Output of a DFT surrogate for real and hypothetical materials

RhFe3Al9 in C2/m by ML-r2SCAN meta-GGA => spin polarisation of current 31 %
Zr3TaCoRh8Au3 in P63/mmc, #194 by ML-r2SCAN meta-GGA => spin polarisation of current 5 %
Hf4Al2Co3Ge3 in Pnma, #62 by ML-r2SCAN meta-GGA => spin polarisation of current 8 %
HfTi3FeCu3Ag4 in P4/nmm, #129 by ML-r2SCAN meta-GGA => spin polarisation of current 3 %
YSrNi4 in F-43m, #216 by ML-r2SCAN meta-GGA => spin polarisation of current -5 %
Zr2Al2Ni12Ge13 in P63/mmc, #194 by ML-r2SCAN meta-GGA => spin polarisation of current 6 %
Nb8Co9Cu4Pd27 in P-6m2, #187 by ML-r2SCAN meta-GGA => spin polarisation of current 12 %
Mo2CoNi3 in P63/mmc, #194 by ML-r2SCAN meta-GGA => spin polarisation of current 12 %
Sr7BaCo3 in P3m1 by ML-r2SCAN+rVV10 => spin polarisation of current 12 %
Cr3Mn in P4/mmm, #123 by ML-r2SCAN meta-GGA => spin polarisation of current 52 %
Ca2TiCo3As4 in P-4m2, #115 by ML-r2SCAN meta-GGA => spin polarisation of current 10 %
UMn2 in P63/mmc by ML-r2SCAN meta-GGA => spin polarisation of current -1 %
Zr3Co2Al in P4/mmm, #123 by ML-r2SCAN meta-GGA => spin polarisation of current 32 %
ZrMn3Ca2 in C2/m, #12 by ML-r2SCAN meta-GGA => spin polarisation of current 16 %
Ni5Rh5Pt2 in R-3, #148 by ML-r2SCAN meta-GGA => spin polarisation of current 15 %
Y6Sc8VIn15Rh9 in Cmmm, #65 by ML-r2SCAN meta-GGA => spin polarisation of current -10 %
Mn5Fe5Co2MoC in Pmmm, #47 by ML-r2SCAN meta-GGA => spin polarisation of current 21 %
MgNiAg6 in P4/mmm, #123 by ML-r2SCAN meta-GGA => spin polarisation of current 24 %
Y3MnRu8 in R3m by ML-r2SCAN meta-GGA => spin polarisation of current -7 %
YCa2Ir in Pnma, #62 by ML-r2SCAN meta-GGA => spin polarisation of current -2 %
Zn8Fe8Ni9Sb in P1, #1 by ML-r2SCAN meta-GGA => spin polarisation of current 79 %
GdPt9Si4 in I4/mcm, #140 by ML-r2SCAN meta-GGA => spin polarisation of current 5 %
RuPt4 in Fmmm by ML-r2SCAN meta-GGA => spin polarisation of current 0 %
MnGe in P63/mmc, #194 by ML-r2SCAN meta-GGA => spin polarisation of current 54 %
LaFe2Pt2 in I4/mmm, #139 by ML-r2SCAN meta-GGA => spin polarisation of current 31 %
Zr5Mn2Cu2Ni in P-6m2 by ML-r2SCAN meta-GGA => spin polarisation of current 17 %
Ta14Ti5CoIrOs in P31m, #157 by ML-r2SCAN meta-GGA => spin polarisation of current 1 %
YCo4In in F-43m, #216 by ML-r2SCAN meta-GGA => spin polarisation of current 20 %
Mg2Co2Ga in Immm by ML-r2SCAN meta-GGA => spin polarisation of current 57 %
TaTiNi11 in Imm2 by ML-r2SCAN meta-GGA => spin polarisation of current 19 %
FeRh5Pt4 in P4/mmm, #123 by ML-r2SCAN meta-GGA => spin polarisation of current 3 %
Co15Os5Pd13 in Pbca, #61 by ML-r2SCAN meta-GGA => spin polarisation of current 31 %